Machine-learning estimates, not calculations

Formula	Functional	Remark	Work of interfacial separation [J m⁻²]
I41/a ZrGeO4(001) on P-3m1 Nd2O2S(0001)	ML-r2SCAN+rVV10	-	1.47
cubic Y$_{2}$C$_{3}$(100) covered by tetragonal Sn(110)	ML-r2SCAN+rVV10	-	1.86
Cmcm HfGe2(010) on I41/a BaMoO4(112)	ML-r2SCAN+rVV10	this method failed a lab check: work of separation	1.09
P21/c MoO2(10-1) on Pnma YScO3(110)	ML-r2SCAN+rVV10	this method failed a lab check: work of separation	2.01
rhombohedral Bi$_{2}$Se$_{3}$(0001) covered by cubic YbPd(111)	ML-r2SCAN+rVV10	this method failed a lab check: work of separation	1.42
orthorhombic VB(010) covered by cubic Cr$_{3}$Si(110)	ML-r2SCAN+rVV10	-	5.63
P4132 Nb3Al2C(110) on Fm-3m Cu(110)	ML-r2SCAN+rVV10	-	3.52
trigonal SrZn$_{2}$As$_{2}$(10-11) covered by trigonal CaMg$_{2}$As$_{2}$(10-11)	ML-r2SCAN+rVV10	-	1.28